A fitted model's guesses for possibly hypothetical materials (not calculations).

- LiPaO3 (space group R3c, rhombohedral): ML-PBE0 clamped-ion dielectric permittivity ε(∞) 4.01
- PbSi2O6 (space group P-31m, trigonal), (10-11) face: ML-r²SCAN E_surf 1.24 J m⁻²